compound, space group, system, method, remark, result
amorphous Ta82La18 oxide, -, -, ML-r2SCAN+rVV10, a learned potential made the glass, Young's modulus 86 GPa
CuMg4O5, I4/m, -, ML-HSE06 hybrid DFT, -, formation energy -2.36 eV/atom
Ni2Re7Ti9, No. 65, -, ML-r2SCAN meta-GGA, -, plasma frequency 4.17 eV
"amorphous germanium-silicon-selenium-sulfur (9 at.% Ge, 51 at.% Si, 35 at.% Se and 5 at.% S)", -, -, an ML model of a learned potential, -, density 3.38 g/cm³
TiSn, Pnma, -, ML-r2SCAN meta-GGA, -, resistivity at 300 K 61 μΩ cm
Fm-3m GeTe(100) on P63/mmc MoTe2(0001), -, -, ML-r2SCAN+rVV10 with HSE06 band edges, -, valence offset (film less substrate) 0.82 eV
CsN6Zr5, No. 164, -, ML-r2SCAN+rVV10, -, bulk modulus 178 GPa
Al4Bi2Ge2O13 (121), No. 70, from the bulk band edges, ML-HSE06 hybrid DFT, -, ionization potential 7.80 eV